Estimated by a model fitted to DFT

| crystal | theory | work of interfacial separation [J/m^2] |
|---|---|---|
| ScTe(10$\bar{1}$1) [P6$_3$/mmc] on top of ZrH$_2$(112) [I4/mmm] | ML-predicted r2SCAN+rVV10 | 1.61 |